Machine-learning estimates, not calculations

Crystal  Method  W_sep [J/m²]
Fm-3m Fe3Al(100)/Pm-3m SmRh(100) interface  surrogate r2SCAN+rVV10  4.2